Estimates from a network trained on simulations for known or invented materials (not simulated directly):

When melt-quenched amorphous Bi0.45As0.26Se0.29 is calculated with ML-r2SCAN (remark: a learned potential made the glass), the static dielectric constant is 31.2. When amorphous Zr48Au30Sr22 oxide is calculated with ML-r2SCAN (remark: a learned potential made the glass), the static dielectric constant is 18.4. We ran ML-r2SCAN on melt-quenched amorphous Ta0.81Si0.16Zn0.03O2.38 (remark: a learned potential made the glass) and found that its static dielectric constant is 15.2. When amorphous Si92N8 at 2.424 g/cm³ is calculated with ML-r2SCAN (remark: a learned potential made the glass), the static dielectric constant is 17.3. When melt-quenched amorphous Hf0.63Y0.19Nb0.12Zr0.06O1.96 is calculated with ML-r2SCAN (remark: a learned potential made the glass), the static dielectric constant is 20.4. We ran ML-r2SCAN on amorphous Ga53Sn47 oxide (remark: a learned potential made the glass) and found that its static dielectric constant is 13.3. We ran ML-r2SCAN on melt-quenched amorphous silicon barium oxynitride (Ba/(Si+Ba) = 0.49, N/(N+O) = 0.29) (remark: a learned potential made the glass) and found that its static dielectric constant is 12.5. When amorphous Al45Hf34Ti21 oxide is calculated with ML-r2SCAN (remark: a learned potential made the glass), the static dielectric constant is 15.7. When amorphous Ge45Sb36Te19 is calculated with ML-r2SCAN (remark: a learned potential made the glass), the static dielectric constant is 33.8. We ran ML-r2SCAN on a-Ta0.59Ga0.06Si0.35 (remark: a learned potential made the glass) and found that its static dielectric constant is 18.2. When amorphous Si42Ga26W22Zn10 oxide is calculated with ML-r2SCAN (remark: a learned potential made the glass), the static dielectric constant is 6.53. We ran ML-r2SCAN on melt-quenched amorphous In0.94Ta0.06O1.56 (remark: a learned potential made the glass) and found that its static dielectric constant is 17.0.